Surrogate-model predictions for materials that may not exist (not calculations):

Crystal & Space group & System & Method & Remark & Result \\
\hline
Na4In3GaW2O14 & Cm, No. 8 & O_i & ML-r2SCAN with HSE06 band edges & further charges may be stable & ε(+/0) − Ev 1.40 eV \\
body-centered cubic niobium metal & - & isolated Ru impurity & ML-r²SCAN & - & enthalpy of dissolution of the solute from its elemental form -1.14 eV \\
bilayer FeI2 & - & - & ML-r2SCAN+rVV10 & this method failed a lab check & energy per unit area required to separate the layers 0.216 J/m2 \\
SrCo2In2(100) surface & I4/mmm, No. 139 & - & ML-r2SCAN+rVV10 & - & surface energy 1.08 J/m2 \\
V4FePt5 & Imm2 & - & ML-r²SCAN & - & bulk resistivity at room temperature 28.6 μΩ·cm \\
TiO2-ZrO2-Al2O3-SiO2 glass (21.9 mol% ZrO2, 9.3 mol% Al2O3 and 5.5 mol% SiO2, balance TiO2) & - & - & ML-r2SCAN+rVV10 & a learned potential made the glass & tensile modulus 129 GPa \\
Mg3Y2O6 & I4/mmm & C on O's site & ML-HSE06 & further charges may be stable & ε(+/0) − Ev 2.39 eV \\
ScYH2I4 & P-6m2, No. 187 & - & ML-r2SCAN+rVV10 & - & hole effective mass 1.03 m₀ \\